* monoclinic Ta2Zn4O9(130) slab (C2/c), from the bulk band edges: ML-r²SCAN IP 7.10 eV